Surrogate-model predictions for materials that may not exist (not calculations).

Compound	Symmetry	Functional	Static k value
monoclinic Na₃CaTaZnO₆	C2/m	ML-PBE0	19.4
triclinic As₂Hg₃Ga₂Se₂Cl₆	P-1	ML-HSEsol	9.7